V15O16 [Immm] by ML-r2SCAN+U -> shear modulus 105 GPa
Sr2BaH2SBr3 [Pc] by ML-DFT (r2SCAN) -> shear modulus 14.1 GPa
AlBO3 (aluminium orthoborate) [P21] by ML-DFT (r2SCAN) -> shear modulus 101 GPa
Ga4Fe8Ir12Au15 [I4/mcm] by ML-DFT (r2SCAN) -> shear modulus 49 GPa